## O4 Si1 Zn2 (I-42d, no. 122), Al_Si center
ML-r2SCAN with HSE06 band edges results
remark: further charges may be stable
ε(−1/0) − Ev: 1.6 eV